ML estimates for real and hypothetical materials (not simulated directly):

SnTe2 (I4/mcm)
functional: ML-r2SCAN+rVV10
characteristic Debye temperature Θ: 165 K